# Neural-network predictions (not simulated directly)

When Mg3Ru4Sn2 (space group P-3m1) is calculated with ML-DFT (r2SCAN), the sunlight absorbed by an opaque piece is 47.3 %.

We ran ML-DFT (r2SCAN) on CaPdAlSi2 (space group I-4m2) and found that its sunlight absorbed by an opaque piece is 50.6 %.

When Lu7Zr16TiC24 (space group P-3m1) is calculated with ML-DFT (r2SCAN), the sunlight absorbed by an opaque piece is 52.1 %.

When Sr3PdZn8 (space group R-3m) is calculated with ML-DFT (r2SCAN), the sunlight absorbed by an opaque piece is 29.2 %.

When Ca2Ag5Mo12 (space group R-3m) is calculated with ML-DFT (r2SCAN), the sunlight absorbed by an opaque piece is 35.2 %.

When ScCd8 (space group I4/mmm) is calculated with ML-DFT (r2SCAN), the sunlight absorbed by an opaque piece is 24.6 %.

When Ca2Sn4As3O2 (space group I4/mmm) is calculated with ML-DFT (r2SCAN), the sunlight absorbed by an opaque piece is 55.4 %.

When Ca2Al6Cu13Sn12 (space group P4mm) is calculated with ML-DFT (r2SCAN), the sunlight absorbed by an opaque piece is 32.9 %.